These calculated values have been blurred a little, so none is exact.

Approximate r2SCAN+rVV10 with HSE06 band edges band offset CBM(MgAl₂S₄) − CBM(WS₂) for a bilayer with MgAl₂S₄ on top of WS₂: 1.3 eV.
As for a bilayer with SnSe₂ on top of ZrSe₂, the band offset CBM(SnSe₂) − CBM(ZrSe₂) with approximate r2SCAN+rVV10 with HSE06 band edges comes out at about -0.37 eV.
Our approximate r2SCAN+rVV10 with HSE06 band edges estimate of the band offset CBM(MgPSe₃) − CBM(WSi₂N₄) for MgPSe3 on WSi2N4 is about -0.50 eV.
For BiTeI on MoS2, the approximate r2SCAN+rVV10 with HSE06 band edges band offset CBM(BiTeI) − CBM(MoS₂) is -0.9 eV.
The table lists the approximate r2SCAN+rVV10 with HSE06 band edges band offset CBM(GeS) − CBM(WSi₂N₄) for a bilayer with GeS on top of WSi₂N₄ as about -0.1 eV.
What does approximate r2SCAN+rVV10 with HSE06 band edges give for the band offset CBM(MoS₂) − CBM(PdSe₂) of MoS2 on PdSe2? about -0.34 eV.
The approximate r2SCAN+rVV10 with HSE06 band edges number for the band offset CBM(SnSe) − CBM(ZnPS₃) of a bilayer with SnSe on top of ZnPS₃ is about -0.13 eV.
The approximate r2SCAN+rVV10 with HSE06 band edges prediction for the band offset CBM(HfS₂) − CBM(HfSe₂) of a bilayer with HfS₂ on top of HfSe₂ is -0.43 eV.
We consider a bilayer with MoTeS on top of HgI₂, for which the approximate r2SCAN+rVV10 with HSE06 band edges band offset CBM(MoTeS) − CBM(HgI₂) is about -0.95 eV.
Note on a bilayer with BiOI on top of Mo₀.₅W₀.₅Se₂: band offset CBM(BiOI) − CBM(Mo₀.₅W₀.₅Se₂) with approximate r2SCAN+rVV10 with HSE06 band edges is about -1.24 eV.
Question: For a bilayer with LaOI on top of SnS, what is the band offset CBM(LaOI) − CBM(SnS) in approximate r2SCAN+rVV10 with HSE06 band edges? Answer: 0.76 eV.
The short answer is that the approximate r2SCAN+rVV10 with HSE06 band edges band offset CBM(WSTe) − CBM(phosphorene) for a bilayer with WSTe on top of phosphorene is 0.7 eV.
